Estimated by a model fitted to DFT

| Formula | Symmetry | Case | Theory | Remark | Result |
|---|---|---|---|---|---|
| α-quartz SiO2 | - | substitutional Zn on the Si site and Ca at a site normally held by Si on neighbouring sites | estimated HSE06 | shallow levels aren't counted | ε(0/-1) measured down from the conduction band edge 5.2 eV |
| monoclinic HfO2 | - | Li on the Hf sublattice as a nearest neighbour of one H atom in an interstitial position | ML-HSE06 | shallow levels aren't counted | transition level below conduction band (-2/-4) 0.68 eV |
| bulk 2H-MoS2 | - | nearest-neighbor pair of a Ti atom occupying a Mo site and a Ge_Mo substitution | estimated HSE06 | shallow levels aren't counted | distance of the -2/-3 level below the conduction band 0.22 eV |
| rock-salt MgO | - | one C atom in place of a host O atom adjacent to the F interstitial | surrogate HSE06 | shallow levels aren't counted | distance of the +3/+1 level below the conduction band 4.49 eV |
| cassiterite (SnO2) | - | substitutional magnesium on the tin sublattice beside calcium at a tin site | estimated HSE06 | shallow levels aren't counted | distance of the -1/-2 level below the conduction band 1.19 eV |
| hafnon, HfSiO4 | - | B on Hf's site next to interstitial Mn | estimated HSE06 | shallow levels aren't counted | charge transition level (0/-1) below the conduction band minimum 2.31 eV |
| ZrSiO4 | I41/amd | beryllium in place of one silicon atom beside arsenic substituting for zirconium | ML-predicted HSE06 | shallow levels aren't counted | distance of the +2/+1 level below the conduction band 6.14 eV |
| bulk 2H-WSe2 | - | vacancy on the Se sublattice directly beside substitutional Mn on the W site | surrogate HSE06 | shallow levels aren't counted | transition level below conduction band (0/-1) 0.57 eV |